Rough figures, taken from calculations and perturbed at random

compound  space group  case  functional  remark  result
4H-SiC  P6<sub>3</sub>mc  Al<sub>Si</sub>-Cl<sub>C</sub> pair  approximate HSE  -  binding energy (positive if they attract) (Al_Si(-1) + Cl_C(+3) → Al_Si–Cl_C(+2)) 1.74 eV
monoclinic HfO<sub>2</sub>  P2<sub>1</sub>/c  Al<sub>Hf</sub>-Mg<sub>Hf</sub> pair  approximate HSE  the host may rearrange around Al_Hf–Mg_Hf(0); the host may rearrange around Al_Hf(+1); the host may rearrange around Mg_Hf(+2)  binding energy (positive if they attract) (Fermi level at the host's own trapped hole's level) 0.25 eV
α-Al<sub>2</sub>O<sub>3</sub>  R-3c  C<sub>Al</sub>-Ti<sub>Al</sub> pair  approximate HSE  -  binding energy (positive if they attract) (C_Al(+1) + Ti_Al(+1) → C_Al–Ti_Al(+2)) 0.68 eV